crystal & symmetry & theory & formation energy [eV per atom] \\
\hline
orthorhombic Ba₂GeMnRbS₇Sb & Cmmm & ML-r2SCAN+rVV10 & -1.33 \\
tetragonal Ba₄Cu₂Ir₆NaSn₈ & P4̄m2 & ML-r²SCAN & -0.41 \\
monoclinic Cl₃₀Cr₄K₃Na₂Rb₆V₃ & Cc & ML-r2SCAN+U+rVV10 & -1.84 \\
ZnGaCo3Si & Cmc21 & ML-r²SCAN & -0.17 \\